Surrogate-model predictions

[ML-predicted HSE06] Mg1 O1, S replacing O neighboring vanadium at an interstitial site: pairing energy (S_O× + vanadiumᵢ× + e⁻ -> (S_O–vanadiumᵢ)′, positive = bound) = 0.49 eV
[ML-predicted r2SCAN] zinc-blende ZnSe, vacancy-assisted In on Zn sites (with V_Zn) [-1]: migration energy = 1.56 eV
[estimated HSE06] zinc-blende BAs, P_As substitutional defect in the first coordination shell of the Zn-on-B substitution (remark: shallow levels aren't counted): ε(+1/-1) referenced to the valence band edge = 0.2 eV
[ML-predicted HSE06] θ-Al2O3 in C2/m, La_Al substitutional defect paired with Hf on the Al sublattice at nearest-neighbour distance (remark: shallow levels aren't counted): transition level for 0/-1 relative to the VBM = 5.6 eV
[ML-predicted HSE06] 2H-MoS2 in P63/mmc, extra Cr atom between lattice sites and the Al-on-Mo substitution side by side: complex binding energy with E_F at the valence band's top = 1.66 eV
[surrogate HSE06] 4H-SiC in P63mc, nearest-neighbor pair of an extra, interstitial F atom and B in place of one Si atom: binding energy when E_F lies at the conduction band's bottom = -0.52 eV
[ML-predicted HSE06] monoclinic HfO2, complex of interstitial beryllium and interstitial hydrogen: reaction energy gain for Be_i(+2) + H_i(-1) → Be_i–H_i(+1) = 1.48 eV
[ML-predicted HSE06] wurtzite AlN in P63mc, Ge substituting for Al as a nearest neighbour of one Al atom in an interstitial position (remark: shallow levels aren't counted): ε(+4/+2) − E_V = 2.25 eV
[ML-HSE] zinc blende AlAs in F-43m, complex formed by a Ta-on-Al substitution and a vanadium interstitial defect (remark: shallow levels aren't counted): transition level ε(+2/+3) measured from the VBM = 0.4 eV
[ML-HSE06] β-Ga2O3, nearest-neighbor pair of a H_i interstitial and Ba on the Ga site: fixed-charge binding energy for Ba_Ga(0) + H_i(+1) → Ba_Ga–H_i(+1) = 0.56 eV
[surrogate HSE06] wurtzite ZnO in P63mc, Mn on the Zn sublattice directly beside the Y-on-Zn substitution (remark: shallow levels aren't counted): transition level above valence band (+2/+1) = 0.51 eV
[ML-predicted HSE06] fluorite CaF2, N_F–V_F pair, q = +1: migration barrier = 1.35 eV
[ML-estimated HSE06] α-quartz SiO2, complex of interstitial Cr and a Fe interstitial (remark: shallow levels aren't counted): thermodynamic +4/+3 level above the valence band = 0.31 eV
[ML-HSE06] rutile SnO2, complex of one Zr atom in place of a host Sn atom and the K_i defect at nearest-neighbour separation: energy released by the reaction Zr_Sn(0) + K_i(+1) → Zr_Sn–K_i(+1) = 0.15 eV
[ML-estimated r2SCAN] YF3 in Pnma, migration of interstitial tin, orthorhombic, charge +2: migration barrier = 1.45 eV
[ML-HSE06] alpha-GaN, zirconium substituting for gallium paired with a beryllium atom at an interstitial site: binding energy when E_F lies at the conduction band's bottom = -0.08 eV
[ML-HSE06] h-BN in P63/mmc, Li_B-Sn_B complex: association energy for Li_B(-2) + Sn_B(+1) → Li_B–Sn_B(-1) = 2.49 eV
[ML-predicted HSE06] crystalline InGaZnO4, with Ga and Zn ordered in rows, complex of a V_In vacancy and interstitial O: binding energy of the complex formed via v_In(-2) + O_i(0) → v_In–O_i(-2) = 1.64 eV
[estimated HSE06] quartz-type GeO2, N_O substitutional defect and a single S atom replacing O on neighbouring sites (remark: shallow levels aren't counted): energy of the 0/-1 transition below the conduction band bottom = 1.91 eV
[surrogate HSE06] zinc-blende GaAs in F-43m, Ni_i interstitial beside indium at a gallium site (remark: shallow levels aren't counted): ε(+1/0) above the valence band maximum = 0.21 eV
[surrogate HSE06] baddeleyite (ZrO2), complex of Ta at a Zr site and interstitial Be (remark: shallow levels aren't counted): position of the -1/-2 level above the VBM = 5.13 eV
[surrogate HSE06] diamond, substitutional Co on the C site in the first coordination shell of the S-on-C substitution (remark: shallow levels aren't counted): transition level above valence band (-1/-2) = 5.25 eV
[ML-predicted HSE06] diamond cubic Si in Fd-3m, interstitial Co next to interstitial Li (remark: shallow levels aren't counted): transition level above valence band (+1/0) = 1 eV
[surrogate HSE06] zinc-blende SiGe, Al on the Si site paired with a W atom occupying a Ge site, an ordered alloy: binding energy (positive if they attract) (Al_Si(-1) + W_Ge(+1) → Al_Si–W_Ge(0)) = 0.62 eV
[ML-estimated HSE06] zinc-blende InP, As on P's site next to Fe on In's site: binding energy of the -1 complex = 0.17 eV
[ML-estimated HSE06] zinc-blende CdTe in F-43m, 1NN complex of Ag substituting for Cd with substitutional Na on the Cd site: complex binding energy, Ag_Cd(-1) + Na_Cd(-1) → Ag_Cd–Na_Cd(-2) = -0.27 eV
[surrogate r2SCAN] WS2, interstitial Si atoms [0], bulk 2H: long-range migration barrier = 1.11 eV
[ML-HSE06] zircon (ZrSiO4), one Ga atom in place of a host Si atom directly beside a single K atom replacing Si (remark: shallow levels aren't counted): transition level for 0/-1 relative to the VBM = 1.72 eV
[ML-predicted HSE06] Si2N2O in Cmc21, Ta_i [0], orthorhombic: rate-limiting migration barrier = 0.86 eV
[surrogate r2SCAN] GaSb in F-43m, substitutional Ag on the Ga sublattice diffusing with a Ga vacancy, q = -1, zinc-blende: migration barrier = 1.61 eV
[ML-HSE06] A-La2O3, nearest-neighbour pair of C occupying one O site and a vacancy left by a missing La atom (remark: shallow levels aren't counted): +5/+3 thermodynamic level (from VBM) = 0.96 eV
[estimated r2SCAN] GaP in F-43m, C_P–V_P complex [0], zinc-blende: activation energy for migration = 2.62 eV